# Output of a DFT surrogate for possibly hypothetical materials

ML-r2SCAN+rVV10 run on PaRb4S12U3 (Im-3m), T = 300 K finished: upper cut-off frequency enclosing 50% of the integrated spectral thermal conductivity κ(ω) = 51.6 cm-1
ML-r2SCAN+rVV10 run on In6Se7 (P21/m), T = 300 K finished: upper cut-off frequency enclosing 50% of the integrated spectral thermal conductivity κ(ω) = 32.0 cm-1
ML-r2SCAN run on As3NaZn4 (I-42m), T = 300 K finished: upper cut-off frequency enclosing 50% of the integrated spectral thermal conductivity κ(ω) = 39.1 cm-1
ML-r2SCAN run on MnCuMo2O6 (Pnma), at 300 K finished: upper cut-off frequency enclosing 50% of the integrated spectral thermal conductivity κ(ω) = 60.3 cm-1
ML-r2SCAN run on La2O5Sn (Pbam), T = 300 K finished: upper cut-off frequency enclosing 50% of the integrated spectral thermal conductivity κ(ω) = 57.9 cm-1
ML-r2SCAN run on Rb2TiGa3O9 (P63/m), at 300 K finished: upper cut-off frequency enclosing 50% of the integrated spectral thermal conductivity κ(ω) = 44.9 cm-1
ML-r2SCAN run on Al27NP26 (F-43m), T = 300 K finished: upper cut-off frequency enclosing 50% of the integrated spectral thermal conductivity κ(ω) = 80.5 cm-1
ML-r2SCAN run on Li16Ta2ON8 (R-3), at 300 K finished: upper cut-off frequency enclosing 50% of the integrated spectral thermal conductivity κ(ω) = 65.5 cm-1
ML-r2SCAN+U run on K2MnO6S2 (P21/c), T = 300 K finished: upper cut-off frequency enclosing 50% of the integrated spectral thermal conductivity κ(ω) = 49.0 cm-1
ML-r2SCAN+U run on CoF6Sn (R-3), T = 300 K finished: upper cut-off frequency enclosing 50% of the integrated spectral thermal conductivity κ(ω) = 57.9 cm-1
ML-r2SCAN+U run on AlAu2FeO6 (R-3), T = 300 K finished: upper cut-off frequency enclosing 50% of the integrated spectral thermal conductivity κ(ω) = 62.6 cm-1
ML-r2SCAN+U run on F5OZn3 (C2/m), T = 300 K finished: upper cut-off frequency enclosing 50% of the integrated spectral thermal conductivity κ(ω) = 62.5 cm-1
ML-r2SCAN+rVV10 run on Ag4Se2Te2Zr (I-42m), T = 300 K finished: upper cut-off frequency enclosing 50% of the integrated spectral thermal conductivity κ(ω) = 17.0 cm-1
ML-r2SCAN run on Cs2La6O11Zn (C2/c), T = 300 K finished: upper cut-off frequency enclosing 50% of the integrated spectral thermal conductivity κ(ω) = 40.3 cm-1
ML-r2SCAN run on B4Ge2O11Ru2 (Pmn21), T = 300 K finished: upper cut-off frequency enclosing 50% of the integrated spectral thermal conductivity κ(ω) = 60.5 cm-1
ML-r2SCAN run on NaO4YZr (Pnma), T = 300 K finished: upper cut-off frequency enclosing 50% of the integrated spectral thermal conductivity κ(ω) = 69.7 cm-1
ML-r2SCAN run on Be2CdGaTe4 (P-1), T = 300 K finished: upper cut-off frequency enclosing 50% of the integrated spectral thermal conductivity κ(ω) = 31.1 cm-1
ML-r2SCAN run on AlH5Ra (Pna21), T = 300 K finished: upper cut-off frequency enclosing 50% of the integrated spectral thermal conductivity κ(ω) = 36.8 cm-1
ML-r2SCAN run on AlInSe6Zn3 (R3m), T = 300 K finished: upper cut-off frequency enclosing 50% of the integrated spectral thermal conductivity κ(ω) = 37.2 cm-1
ML-r2SCAN run on KNa2BO3 (Pmmn), at 300 K finished: upper cut-off frequency enclosing 50% of the integrated spectral thermal conductivity κ(ω) = 77.2 cm-1
ML-r2SCAN run on Ba2O6PtZr (Fm-3m), T = 300 K finished: upper cut-off frequency enclosing 50% of the integrated spectral thermal conductivity κ(ω) = 73.6 cm-1
ML-r2SCAN run on BiK3Se4 (Pnma), T = 300 K finished: upper cut-off frequency enclosing 50% of the integrated spectral thermal conductivity κ(ω) = 21.8 cm-1
ML-r2SCAN+U run on Mn2O6SnZn (R3), T = 300 K finished: upper cut-off frequency enclosing 50% of the integrated spectral thermal conductivity κ(ω) = 62.7 cm-1
ML-r2SCAN+rVV10 run on K2SnAs2 (Ibam), at 300 K finished: upper cut-off frequency enclosing 50% of the integrated spectral thermal conductivity κ(ω) = 31.5 cm-1
ML-r2SCAN run on Co2Hf2SbTa (I-42d), T = 300 K finished: upper cut-off frequency enclosing 50% of the integrated spectral thermal conductivity κ(ω) = 65.9 cm-1
ML-r2SCAN+rVV10 run on K2Na2HfTe4 (R-3m), at 300 K finished: upper cut-off frequency enclosing 50% of the integrated spectral thermal conductivity κ(ω) = 27.0 cm-1
ML-r2SCAN run on Ge3O32SiY16 (P1), T = 300 K finished: upper cut-off frequency enclosing 50% of the integrated spectral thermal conductivity κ(ω) = 58.1 cm-1
ML-r2SCAN run on lithiowodginite (LiO8Ta3), T = 300 K finished: upper cut-off frequency enclosing 50% of the integrated spectral thermal conductivity κ(ω) = 53.8 cm-1
ML-r2SCAN run on BaCe3O7 (Ccc2), T = 300 K finished: upper cut-off frequency enclosing 50% of the integrated spectral thermal conductivity κ(ω) = 50.4 cm-1
ML-r2SCAN run on Sr5V3Se3O9F (P63/m), at 300 K finished: upper cut-off frequency enclosing 50% of the integrated spectral thermal conductivity κ(ω) = 37.1 cm-1
ML-r2SCAN+rVV10 run on calcium bismuthide (P-3m1), T = 300 K finished: upper cut-off frequency enclosing 50% of the integrated spectral thermal conductivity κ(ω) = 27.4 cm-1
ML-r2SCAN+U run on double perovskite MnNiO6Y2, T = 300 K finished: upper cut-off frequency enclosing 50% of the integrated spectral thermal conductivity κ(ω) = 71.1 cm-1